Na$_{2}$CeNpN$_{4}$ (P2/m) | ML-r²SCAN+rVV10 | crystallographic density D$_{x}$ 6.7 g/cm³
BaWOF4 (Pbcm) | ML-r²SCAN+U | elastic constant C$_{11}$ 89 GPa